Surrogate-model predictions

| Crystal | Space group | System | Theory | Remark | Result |
|---|---|---|---|---|---|
| anatase (titania) | - | W(Ti)-Mn(i) complex | ML-predicted HSE06 hybrid DFT | shallow levels aren't counted | transition level above valence band (+4/+3) 2.47 eV |
| Si2N2O | Cmc21 | Ga on N's site next to N on O's site | ML-estimated HSE06 hybrid DFT | - | binding energy (positive if they attract) (Ga_N(+1) + N_O(0) → Ga_N–N_O(+1)) 1.73 eV |
| monoclinic hafnia | No. 14 | La(Hf)-Se(O) complex | surrogate HSE06 hybrid DFT | - | binding energy (positive if they attract) (La_Hf(+1) + Se_O(+6) → La_Hf–Se_O(+7)) 1.22 eV |
| wurtzite ZnO | P63mc | C on O's site next to Re on Zn's site | estimated HSE06 hybrid DFT | shallow levels aren't counted | transition level above valence band (+2/+1) 1.87 eV |